These calculated values have been blurred a little, so none is exact

Q: What does approximate HSE06 give for F at an interstitial site in the first coordination shell of Ga substituting for Si in 4H-SiC (P63mc)?
A: The defect-pair binding energy for Ga_Si(-1) + F_i(-1) → Ga_Si–F_i(-2) is -0.99 eV.

Q: What does approximate HSE06 give for Zr at a site normally held by Al directly beside Si at a site normally held by Al in sapphire (Al2O3)?
A: The thermodynamic +2/0 level above the valence band is 5.23 eV.

Task: estimate the approximate HSE06 result for Y in place of one Hf atom beside Si on the Hf site in baddeleyite-type HfO2.
Answer: energy of the 0/-1 transition above the valence band top 1.16 eV

Q: What does approximate HSE06 give for a nearest-neighbor pair of the N vacancy and B at a Ga site in wurtzite GaN (P63mc)?
A: The distance of the +3/+1 level below the conduction band is 2.99 eV.

Q: What does approximate HSE06 give for the nearest-neighbour configuration of an extra Ni atom between lattice sites and B on the Si sublattice in diamond cubic Si?
A: The binding energy (positive if they attract) (B_Si(-1) + Ni_i(0) + h⁺ → B_Si–Ni_i(0)) is 0.67 eV.

Task: estimate the approximate HSE06 result for interstitially diffusing P in charge state -1 in CaF2 (fluorite-type).
Answer: activation energy for migration (within the (1 1 1) plane) 0.21 eV

Task: estimate the approximate HSE06 result for substitutional C on the O sublattice beside an Al_Ga substitution in monoclinic Ga2O3 (remark: Al_Ga–C_O(+2) has rearranged away from the named sites; the host may rearrange around Al_Ga–C_O(+2)).
Answer: transition level above valence band (+2/0) 2.42 eV